Machine-learning estimates, not calculations

compound; space group; case; functional; binding energy Eb (Sc_Hf^-1 + Ni_i^+2 ⇌ (Sc_Hf–Ni_i)^+1, positive = bound) [eV]
polar orthorhombic HfO2; Pca21, #29; complex formed by Sc on the Hf site and Ni at an interstitial site; estimated HSE06; 0.71